Machine-learning estimates, not calculations

The (Ni_i–C_Hf) defect complex in baddeleyite-type HfO2 was studied in ML-predicted HSE06 hybrid DFT, where its binding energy (positive if they attract) (Fermi level at the conduction band's bottom) equals 2.39 eV.
The (Sn_Zr–Ni_Zr) defect complex in m-ZrO2 was studied in ML-estimated HSE06 hybrid DFT, where its binding energy (positive if they attract) (Fermi level at mid-gap) equals 0.18 eV.